Estimated by a model fitted to DFT

We ran ML-HSE06 hybrid DFT on the Y–Be complex (Y_Hf–Be_Hf) in monoclinic hafnium oxide (P2_1/c) and found that its association energy (energy released on pairing) for Be_Hf′′ + Y_Hf′ → (Be_Hf-Y_Hf)′′′ is -0.08 eV.